compound	space group	method	conduction-band effective mass [m₀]
yellow thallium iodide	-	ML-r2SCAN+rVV10	0.31
C2H3Cd2N3O5S	#15	ML-r2SCAN+rVV10	0.73
MnPaSe3	#63	ML-r2SCAN+rVV10	7.5
TlBa2YS5	#36	ML-r2SCAN+rVV10	0.35
HfAl19BC8S16	#5	ML-r2SCAN meta-GGA	0.63
KNaZrF6	#149	ML-r2SCAN meta-GGA	8.8
C26H30S19	C2	ML-r2SCAN+rVV10	6.5
Cu2BeSnSe3S	Cm	ML-r2SCAN+rVV10	0.167
Ca3Fe2Zr2SiO12	#142	ML-r2SCAN+U	30
CsRb2CdF5	#4	ML-r2SCAN meta-GGA	0.58
Ga3AsS3	#186	ML-r2SCAN+rVV10	0.228
Na4CoO3	Cc	ML-r2SCAN meta-GGA	0.55
La(OH)2Cl	#11	ML-r2SCAN+rVV10	2.02
Ba2GaTiS5	#36	ML-r2SCAN+rVV10	3.1
CsCuS2	Cmcm	ML-HSE06 with spin-orbit coupling where it matters, over all directions	0.91
Ag2AuPSe4	#31	ML-r2SCAN+rVV10	0.162
ZnAu2F8	#124	ML-r2SCAN meta-GGA	1.37
Bi2SeTe2	#166	ML-r2SCAN+rVV10	0.148
Li10Ga4Se7S4	#10	ML-r2SCAN meta-GGA	0.38
La3U2O10	#12	ML-r2SCAN meta-GGA	8.0
ZnTiO3	P1	ML-r2SCAN meta-GGA	3.6
potassium dihydrogen phosphate	#13	ML-r2SCAN meta-GGA	0.51
SrGe3O6	#9	ML-r2SCAN+U	1.03
Zn3Cr3(PO4)4	#2	ML-r2SCAN+U	2.72